Surrogate-model predictions

ML-r2SCAN+rVV10 run on R-3m PtCoO2(0001) on Fm-3m BaO(100) (remark: this method failed a lab check: work of separation) finished: work of separation W_sep = 1.76 J/m^2
ML-r2SCAN+rVV10 run on P63/mmc InGaO3 (10-10) grown on P63/mmc MoSe2 (0001) finished: work of separation W_sep = 0.38 J/m^2
ML-r2SCAN+rVV10 run on I4/m Ti5Se4 (110) grown on P63/mmc Mg (10-10) finished: work of separation W_sep = 0.88 J/m^2
ML-r2SCAN+rVV10 run on P63/mcm Hf5Si3 (0001) grown on P-6m2 WC (11-20) finished: work of separation W_sep = 4.2 J/m^2
ML-r2SCAN+rVV10 run on R-3m HgIn (10-14) grown on P42/nmc ZrO2 (001) (remark: this method failed a lab check: work of separation) finished: work of separation W_sep = 0.48 J/m^2
ML-r2SCAN+rVV10 run on Im-3m Li (100) grown on P63/mmc PtSb (10-10) finished: work of separation W_sep = 2.19 J/m^2
ML-r2SCAN+rVV10 run on Fm-3m ThP (100) grown on P42/nmc Zn3P2 (001) (remark: this method failed a lab check: work of separation) finished: work of separation W_sep = 1.01 J/m^2
ML-r2SCAN+rVV10 run on Pm-3n V3Si (111) grown on Im-3m Li (111) finished: work of separation W_sep = 2.09 J/m^2
ML-r2SCAN+rVV10 run on P4/mmm CuAu (001) grown on Pnma Co2Si (001) finished: work of separation W_sep = 3.44 J/m^2
ML-r2SCAN+rVV10 run on I4/mmm Mn2Au (001) grown on I4/mcm Ta5Ge3 (110) finished: work of separation W_sep = 3.72 J/m^2
ML-r2SCAN+rVV10 run on Pnma GdAlO3 (001) grown on Cmcm BaPdS2 (010) finished: work of separation W_sep = 0.7 J/m^2
ML-r2SCAN+rVV10 run on Fm-3m Pb (100) grown on P21/c Pd7Se2 (001) finished: work of separation W_sep = 1.91 J/m^2
ML-r2SCAN+rVV10 run on Fm-3m Pd(100) on R-3m HgIn(10-14) finished: work of separation W_sep = 3.12 J/m^2
ML-r2SCAN+rVV10 run on I41/amd MoB(001) on Pm-3m BaNbO3(100) finished: work of separation W_sep = 2.19 J/m^2
ML-r2SCAN+rVV10 run on Pnma PtGe(011) on P42/mnm TaO2(100) finished: work of separation W_sep = 0.65 J/m^2
ML-r2SCAN+rVV10 run on Cmc21 MoP2(111) on Cmcm CaAg(001) finished: work of separation W_sep = 2.06 J/m^2